Machine-learning estimates, not calculations

crystal & theory & remark & work of separation [J/m²] \\
\hline
tetragonal Bi2O2Se(112) deposited on orthorhombic CaBr2(100) & surrogate r2SCAN+rVV10 & - & 0.22 \\
tetragonal Zr3Te(110) deposited on tetragonal LaCuOS(001) & surrogate r2SCAN+rVV10 & this method failed a lab check: work of separation & 3.31 \\
tetragonal Pb2ZrTiO6(110) [perovskite (100)] deposited on cubic ZnTe(110) & surrogate r2SCAN+rVV10 & - & 0.53 \\
tetragonal BiOI(001) deposited on cubic ZnTe(110) & surrogate r2SCAN+rVV10 & - & 0.15 \\